Provenance: each value below was estimated by a machine-learned model emulating the named method, and none was calculated or measured. Some random noise has been added.

If you need the pair dissociation energy (energy needed to split the neutral pair into isolated neutral defects) for the Nb_Si substitutional defect paired with Au at a site normally held by Si at nearest-neighbour distance in SiGe, ordered as zinc blende (the real alloy is random), ML-predicted HSE06 gives 1.6 eV.
What does ML-predicted HSE06 give for the binding energy of the 1NN complex of interstitial Cr with the Br_N substitutional defect in Si3N4 (P63/m) (remark: all defects neutral)? about -0.5 eV.
Note on a film of Sn(100) on HfN(001) (rock salt structure) with an amount of Si equivalent to 1.17 ML at the interface (remark: this method has passed no lab check, and failed one on pairs that react): relaxed work of separation with ML-predicted r2SCAN+rVV10 is 1.5 J/m2.
Density functional theory with ML-predicted HSE06 puts the pair stabilization energy (energy saved by combining two neutral defects into a neutral complex) for the first-neighbour pair formed by the Cl_Sb substitutional defect and N at a site normally held by Sb in zinc-blende GaSb at 0.8 eV.
In the case of S at an interstitial site at the buried interface of TaRh3-covered Si(110) (remark: an idealized interface), the segregation energy (dopant energy at the best interface site minus that inside the semiconductor) from ML-predicted r2SCAN is -1.40 eV.
When the Rh(111)/LiF(001) (rock salt structure) junction incorporating Ti at a coverage of 0.71 ML (remark: this method failed a lab check: a work of adhesion's change between two substrates) is treated with ML-predicted r2SCAN+rVV10, the work of separation (relaxed, with the impurity staying on whichever surface gives the lower energy) is about 0.90 J/m2.
ML-predicted HSE06 puts the pairing energy (isolated neutral defects minus neutral pair, positive if bound) for SiGe, ordered as zinc blende (the real alloy is random) with a single In atom replacing Ge sitting right next to Nb at a site normally held by Si at 0.61 eV.
ML-predicted r2SCAN | one Ta atom in an interstitial position at the interface of Si(001) with an overlayer of AuCu (relaxed from COD 9004223) (remark: an idealized interface) | best-site segregation energy | -1.81 eV
